Properties predicted by machine learning (not first-principles results):

With ML-r2SCAN, we obtain for Mg9Ni14GeO25 (Fdd2) a modulus of elasticity in shear of 113 GPa. With ML-r²SCAN with HSE06's shift, we obtain for amorphous Cr54Mg26B20 oxynitride with 7% N (remark: a learned potential made the glass; this method failed a lab check) a predicted band gap energy by the Tauc method of 3.79 eV. With ML-r²SCANh, we obtain for KHBr₂ (Pnnm) (remark: without LO-TO splitting) a maximum zone-center phonon frequency (no LO-TO splitting) of 1129 cm-1. Calculations on the In₀.₂₅Al₀.₇₅As₀.₆₂₅P₀.₃₇₅/GaAs interface, (110) orientation, at the in-plane lattice constant of In₀.₃₁₂₅Ga₀.₆₈₇₅As with ML-HSE06 + spin-orbit coupling (remark: this method failed a lab check) yield a band offset VBM(first layer) − VBM(second layer) of -0.57 eV. With ML-r²SCAN+rVV10, we obtain for Ba8Bi4H2O (I4/mmm) a bulk elastic modulus of 31.9 GPa. With ML-r²SCAN+rVV10 with HSE06 band edges, we obtain for Al₃Sc(111)/rutile-structured TiO₂(101) a Schottky barrier height for electrons of 0.33 eV. With ML-r²SCAN+rVV10 with HSE06 band edges, we obtain for the SrTa₂O₆(100) [Pnma]/Ge(111) [Fd3̄m] heterojunction a band offset VBM(film) − VBM(substrate) of -4.69 eV. Calculations on the (0 1 0) surface plane of Zn₃MgO₄ (Cm) with an ML model of the study of adsorption in HSE06+D4 (starting from r²SCAN's structures) yield a ΔE_ads(CO) at the HSE06-D4 level of -0.74 eV. With ML-r²SCAN+rVV10, we obtain for Ga(010)/ZrC(110) (remark: this method failed a lab check) a work of interfacial separation per unit area of 3.22 J/m^2. Calculations on ZnGeAt₄ (C2/m) with ML-r²SCAN+rVV10 yield a mh* of 0.63 m₀. Calculations on IrCo₂Fe (P4/mmm) with ML-r2SCAN yield an ωp of 5.74 eV. Calculations on the SrCN₂(011̄2) [R3̄m]/Al₂O₃(0001) [R3̄c] heterojunction with ML-r²SCAN+rVV10 with HSE06 band edges yield a band offset VBM(film) − VBM(substrate) of 2.02 eV. With ML-r²SCAN+rVV10, we obtain for Mo(110)/WB(110) (remark: this method failed a lab check) a work of interfacial separation per unit area of 4.79 J/m^2. Calculations on La2Ni8Sb (I4/mcm) with ML-r²SCAN, quasi-harmonic to first order yield a mean linear thermal expansion coefficient at room temperature from r2SCAN of 12.6 10⁻⁶/K. Calculations on BaTiO3/CaZr0.75Ti0.25O3 on GdScO3(001) with an ML model of a dielectric-dependent hybrid + spin-orbit coupling (remark: this method failed a lab check) yield a band offset CBM(second layer) − CBM(first layer) of 1.09 eV. With an ML model of the study of adsorption in HSE06+D4 (starting from r²SCAN's structures), we obtain for the (2 0 1̄) surface plane of lithium vanadium diphosphate (C2) a ΔE_ads(OH) at the HSE06-D4 level of -0.17 eV.